Estimated by a model fitted to DFT

α-gallium nitride, interstitial O atom next to a Ga vacancy by ML-predicted HSE (remark: shallow levels aren't counted) -> (-1/-2) charge transition level above the VBM 2.36 eV
YF3 (yttrium fluoride) in Pnma, migration of the Ta interstitial, orthorhombic, q=+2 by ML-predicted r²SCAN -> migration barrier 1.72 eV
4H-silicon carbide, C vacancy next to substitutional Sr on the C site by ML-predicted HSE (remark: shallow levels aren't counted) -> (0/-1) charge transition level above the VBM 2.33 eV
bixbyite indium(III) oxide, substitutional Zr on the In site next to an O-on-In antisite defect by ML-HSE -> binding energy of the complex (positive means attraction) for (O_In-Zr_In)^{+3} from O_In^{+2} + Zr_In^{+1} -0.09 eV
zinc-blende GaP in F-43m, In on Ga's site next to Mn on Ga's site by ML-predicted HSE (remark: shallow levels aren't counted) -> (0/-1) charge transition level above the VBM 0.64 eV
zinc-blende InP in F-43m, Ga on P's site next to interstitial Na by estimated HSE -> binding energy of the complex (positive means attraction) for (Ga_P-Na_i)^{+2} from Ga_P^{+1} + Na_i^{+1} -0.04 eV
HfZrO4 (HZO) in Pc, substitutional Zn on the Zr site next to substitutional S on the O site, ordered alloy by surrogate HSE -> binding energy of the complex (positive means attraction) for (S_O-Zn_Zr)^{-4} from S_O^{0} + Zn_Zr^{-4} 1.08 eV
w-aluminum nitride, substitutional Mn on the Al site next to substitutional Ge on the Al site by ML-predicted HSE -> binding energy of the complex (positive means attraction) for (Ge_Al-Mn_Al)^{+3} from Ge_Al^{+1} + Mn_Al^{+2} -1.1 eV
2H-molybdenum disulphide in P63/mmc, interstitial Li atom next to substitutional Re on the Mo site by surrogate HSE (remark: shallow levels aren't counted) -> (+1/0) charge transition level above the VBM 1.38 eV
rutile germania in P42/mnm, interstitial Cr atom next to substitutional Sb on the Ge site by ML-estimated HSE (remark: shallow levels aren't counted) -> (+4/+3) charge transition level above the VBM 0.86 eV
hexagonal lanthana in P-3m1, substitutional N on the O site next to substitutional Li on the La site by surrogate HSE -> binding energy of the complex (positive means attraction) for (Li_La-N_O)^{+2} from Li_La^{-2} + N_O^{+4} 2.62 eV
HfSiO4 in I41/amd, C on O's site next to Ta on Si's site by ML-estimated HSE -> binding energy of the complex (positive means attraction) for (C_O-Ta_Si)^{+7} from C_O^{+6} + Ta_Si^{+1} -1.62 eV
zinc-blende GaAs in F-43m, Na on Ga's site next to Si on Ga's site by ML-HSE -> binding energy of the complex (positive means attraction) for (Na_Ga-Si_Ga)^{-1} from Na_Ga^{-2} + Si_Ga^{+1} 0.69 eV
zincite (zinc oxide), interstitial F atom next to substitutional Y on the Zn site by estimated HSE -> binding energy of the complex (positive means attraction) for Fermi level in the middle of the gap 1.04 eV
Pt (platinum) in Fm-3m, migration of the Au_Pt–V_Pt pair, fcc by estimated r²SCAN -> migration barrier 1.4 eV
β-gallium(III) oxide, substitutional Mo on the Ga site next to substitutional F on the O site by surrogate HSE -> binding energy of the complex (positive means attraction) for (F_O-Mo_Ga)^{+1} from F_O^{+1} + Mo_Ga^{0} 0.07 eV
theta-aluminum oxide, substitutional Zr on the Al site next to substitutional Mo on the Al site by ML-estimated HSE -> binding energy of the complex (positive means attraction) for (Mo_Al-Zr_Al)^{-1} from Mo_Al^{-1} + Zr_Al^{0} 1.17 eV
TiSi2 in Fddd, Bi migration by the vacancy mechanism, C54, on Si's site, paired with a vacancy of Si by ML-estimated r²SCAN -> migration barrier 1.53 eV
InGaZnO4 in P2/m, Fe on Ga's site next to interstitial H, an ordered alloy by ML-estimated HSE -> binding energy of the complex (positive means attraction) for Fermi level at the conduction band minimum 0.78 eV
sinoite (disilicon dinitride oxide), substitutional Sn on the Si site next to substitutional S on the O site by surrogate HSE -> binding energy of the complex (positive means attraction) for (S_O-Sn_Si)^{+1} from S_O^{+1} + Sn_Si^{0} 0.68 eV
c-silicon, interstitial Be atom next to a substitutional B atom by ML-HSE -> binding energy of the complex (positive means attraction) for Fermi level at the conduction band minimum 0.22 eV
Cu2O (copper(I) oxide) in Pn-3m, interstitial Fe atom next to substitutional S on the O site by surrogate HSE (remark: shallow levels aren't counted) -> (+2/+1) charge transition level above the VBM 0.51 eV
o-hafnia in Pca21, interstitial O next to a Hf vacancy by ML-predicted HSE -> binding energy of the complex (positive means attraction) for (V_Hf-O_i)^{-4} from V_Hf^{-4} + O_i^{0} 1.3 eV
rhombohedral perovskite LAO, substitutional K on the Al site next to substitutional C on the O site by estimated HSE -> binding energy of the complex (positive means attraction) for (C_O-K_Al)^{-3} from C_O^{-1} + K_Al^{-2} -0.37 eV
beta-silicon nitride in P63/m, substitutional K on the Si site next to substitutional Al on the Si site by surrogate HSE (remark: shallow levels aren't counted) -> (-3/-4) charge transition level above the VBM 3.59 eV
diamond-cubic Ge in Fd-3m, C on Ge's site next to Te on Ge's site by ML-predicted HSE (remark: shallow levels aren't counted) -> (+1/0) charge transition level above the VBM 0.5 eV
CoSi2 (cobalt disilicide) in Fm-3m, migration of the Ni_Si–V_Si pair, fluorite-type by surrogate r²SCAN -> migration barrier 1.93 eV
2H-tungsten disulfide, interstitial Ni atom next to substitutional Re on the W site by estimated HSE -> binding energy of the complex (positive means attraction) for (Re_W-Ni_i)^{+1} from Re_W^{+1} + Ni_i^{0} -0.07 eV
BAs in F-43m, Ti migration by the interstitial mechanism, zinc-blende, charge +2 by ML-r²SCAN -> migration barrier 2.48 eV
ZrO2 in P21/c, Ti migration by the interstitial mechanism, monoclinic, charge +1 by estimated r²SCAN -> migration barrier 2.73 eV
BN (boron nitride) in F-43m, substitutional Zr on the B site next to substitutional Si on the B site by ML-predicted HSE (remark: shallow levels aren't counted) -> (0/-1) charge transition level above the VBM 5.49 eV
MgO in Fm-3m, Al on Mg's site next to Ba on Mg's site by ML-predicted HSE -> binding energy of the complex (positive means attraction) for (Al_Mg-Ba_Mg)^{-1} from Al_Mg^{+1} + Ba_Mg^{0} + 2 e⁻ 0.34 eV